| Compound | Functional | Remark | Work of separation [J m⁻²] |
|---|---|---|---|
| R-3m strontium nitride iodide (0001) on top of P-421m barium triselenide (100) | ML-r2SCAN+rVV10 | this method failed a lab check | 0.35 |
| P6/mmm tantalum diboride (10-11) on top of I-42d silver gallium sulfide (101) | ML-r2SCAN+rVV10 | this method failed a lab check | 1.19 |
| R-3m Bi3Se4(0001) on top of P63/mmc rhenium(0001) | ML-r2SCAN+rVV10 | this method failed a lab check | 2.15 |
| I-42d zinc cyanamide (110) on top of P42/mnm magnesium fluoride (101) | ML-r2SCAN+rVV10 | this method failed a lab check | 0.60 |
| P63mc aluminum nitride (10-10) on top of Pbcn magnesium niobate (010) | ML-r2SCAN+rVV10 | this method failed a lab check | 2.32 |
| R-3m NaTlO2(10-11) on top of Pm-3m potassium magnesium fluoride (100) | ML-r2SCAN+rVV10 | this method failed a lab check | 0.86 |
| P63/mmc Ta2GaC(0001) on top of P63mc gallium nitride (0001)B, lattice match 3 | ML-r2SCAN+rVV10 | this method failed a lab check | 4.88 |
| I4/mcm Ta2B(101) on Fm-3m Rh(111) | ML-r2SCAN+rVV10 | this method failed a lab check | 5.51 |
| Fd-3m LaPt2(111) on top of Cmcm nickel monoboride (010) | ML-r2SCAN+rVV10 | this method failed a lab check | 2.93 |
| P-3m1 MgBe2N2(0001) on top of F-43m ScNiBi(100) | ML-r2SCAN+rVV10 | this method failed a lab check | 0.98 |
| Fd-3m ZrW2(100) on top of Fddd silver sulfate (001) | ML-r2SCAN+rVV10 | this method failed a lab check | 3.31 |
| C2/m alumina(100) on top of P21/c tricalcium tungstate (010) | ML-r2SCAN+rVV10 | this method failed a lab check | 1.29 |
| Im-3m Cs(110) on Fm-3m SnF3(111) | ML-r2SCAN+rVV10 | this method failed a lab check | 1.29 |
| R-3c InBO3(10-14) on Cmcm BaZnOS(110) | ML-r2SCAN+rVV10 | this method failed a lab check | 1.31 |
| I23 bismuth silicon oxide (100) on top of Pm-3m barium zirconate (100) | ML-r2SCAN+rVV10 | this method failed a lab check | 1.52 |
| C2/m bismuth disulfide (10-1) on top of Pm-3m barium zirconate (100) | ML-r2SCAN+rVV10 | this method failed a lab check | 0.92 |
| P63/mmc titanium(10-10) on top of P42/nmc zirconia(101) | ML-r2SCAN+rVV10 | this method failed a lab check | 2.77 |
| F-43m LiZnN(110) on P63/mmc Nb2GaC(0001) | ML-r2SCAN+rVV10 | this method failed a lab check | 3.43 |
| P-3m1 Co2AlSi2(0001) on top of Amm2 barium titanate (100) | ML-r2SCAN+rVV10 | this method failed a lab check | 1.62 |
| Fm-3m titanium nitride (100) on top of Fm-3m rubidium fluoride (100), lattice match 2 | ML-r2SCAN+rVV10 | this method failed a lab check | 0.37 |
| R-3c aluminum fluoride (0001) on top of P42/nmc zirconia(101) | ML-r2SCAN+rVV10 | this method failed a lab check | 1.53 |
| P63/mmc copper aluminum oxide (10-10) on top of R-3m boron(01-12), lattice match 4 | ML-r2SCAN+rVV10 | this method failed a lab check | 1.93 |
| Fm-3m sodium bromide (100) on top of I-42m Cu2CdSiTe4(001) | ML-r2SCAN+rVV10 | this method failed a lab check | 0.32 |
| Pm-3n tungsten(100) on top of Pm-3m strontium manganite (100) | ML-r2SCAN+rVV10 | this method failed a lab check | 4.99 |
| Fm-3m rubidium oxide (110) on top of F-43m gallium arsenide (110) | ML-r2SCAN+rVV10 | this method failed a lab check | 0.95 |
| I4/mmm Ca4P2O(110) on top of F-43m indium arsenide (110) | ML-r2SCAN+rVV10 | this method failed a lab check | 0.77 |
| P-3m1 Ag2BaS2(10-11) on top of P21/m vanadium pentoxide (001) | ML-r2SCAN+rVV10 | this method failed a lab check | 0.55 |
| I41/amd BaCu2O2(100) on Pna21 CdP2(100) | ML-r2SCAN+rVV10 | this method failed a lab check | 0.97 |
| P63/mmc zirconium(0001) on top of Pnnm calcium chloride (010) | ML-r2SCAN+rVV10 | this method failed a lab check | 0.86 |
| P63/mmc Hf3Al3C5(0001) on F-43m ScPdSb(100) | ML-r2SCAN+rVV10 | this method failed a lab check | 2.00 |
| P-62m palladium silicide (11-21) on top of I-42m Cu2CdSiTe4(001) | ML-r2SCAN+rVV10 | this method failed a lab check | 1.04 |
| P42/mnm magnesium fluoride (100) on top of I41/a strontium molybdate (101) | ML-r2SCAN+rVV10 | this method failed a lab check | 0.55 |